Zr3Si21N32 in P-6 by ML-HSE06, on the structure from r2SCAN -> high-frequency dielectric constant (HSE06) 4.61
melt-quenched amorphous AsSeS (atomic ratio As:Se:S = 19:75:6) by ML-r2SCAN+rVV10 (remark: a learned potential made the glass) -> formation energy E_f 0.04 eV atom⁻¹
Au3IrAg2 in Cmmm by ML-r2SCAN -> free-carrier plasma frequency 4.80 eV
CaBe4SnO7 in P3, at 300 K by ML-r2SCAN -> κ_L (isotopically pure) 9.2 W/(m K)
In4SnO8 in C2/m by ML-r2SCAN -> static dielectric constant κ 10.3
Cd(0001) on LaInO3(100) (orthorhombic perovskite structure) by ML-r2SCAN+rVV10 with HSE06 band edges -> E_c − E_F at the interface 1.29 eV
Sr3YPt8 in R3m by ML-r2SCAN -> free-carrier plasma frequency 4.16 eV
Nd9Ga2Si3Ag3Se22S in P63 by ML-r2SCAN -> electronic contribution to the dielectric constant 7.85
monolayer ZrNCl on As(01-12) by ML-r2SCAN+rVV10 with HSE06 band edges (remark: this method failed a lab check) -> E_c − E_F at the interface 0.22 eV
melt-quenched amorphous Si22.7Ti4.9Zr3P2.3O67.1 by ML-r2SCAN with HSE06's shift (remark: a learned potential made the glass; this method failed a lab check) -> estimated optical band gap (Tauc) 4.86 eV
Ag in Fm-3m, dilute Bi solute by ML-r2SCAN -> ΔH_sol (elemental solute reference) 0.58 eV
YRuPd2B in P4/mmm by ML-r2SCAN -> bulk modulus B_0 177 GPa